Estimates, from a fitted model

# ML-estimated bandgap [electron volts]; ML-estimated characteristic Debye temperature [K]
K3Sm(PO4)2, 7.24, 400
Ag2B3PO8, 3.90, 380
Ag2Bi4Te7, 0.13, 160
TeP, 1.15, 190
Sn0.32Ca0.68Se, 1.82, 260
ZnCuGe2O6, 3.13, 450
RbTl3TeS9 (Cmce), 1.94, 160
ZnFeBO4 (Pnma), 2.28, 590
Sr4Cr3S8Cl, 1.42, 300
ZnGeCu2SeS3, 1.99, 320
TlSe3, 1.22, 140
CuCON, 4.03, 210
EuH0.85F0.15Br, 2.57, 220
Cs0.92Ga0.08Ce2CuSe4 (Cmcm), 1.53, 190
CuInSe1.93Te0.07, 0.99, 220
La2Ga0.3102Al0.0198SbS5, 1.88, 260
Cs4Cd2Si3O10, 4.52, 270
RbDySe2 (R-3m), 3.06, 220
GaSe3Sn, 1.67, 190
Al0.34Ga1.52In0.119O3Sc0.021, 5.04, 560
CaNaYS3, 3.93, 350
Nd2Tc2O7, 1.30, 450
Mn2Ni5F18, 2.90, 440
CdAg2(PO3)2, 3.44, 300
Mg0.1Co0.9SnN2, 1.30, 460
V0.5Ti0.5TeO4, 2.34, 390
Al0.1854Ga0.7416Te, 1.63, 180
LiSb3EuS6, 1.24, 220
La3CoInSe7, 1.24, 220
Na0.5GePb1.645Sr0.105S4, 2.09, 200
Rb4VCr2Ga4Se14, 1.24, 180
Cs2P1.8Ge0.2PdSe6, 1.60, 140